Estimated by a model fitted to DFT

At the estimated r2SCAN+rVV10 level, cubic RbCl (110) covered by NiAs-type RhTe (101̄0) (remark: this method failed a lab check: work of separation) shows an interfacial work of separation of 0.22 J/m².
At the estimated r2SCAN+rVV10 level, rhombohedral KYS₂ (0001) covered by tetragonal Mn₂Au (110) (remark: this method failed a lab check: work of separation) shows an interfacial work of separation of 0.25 J/m².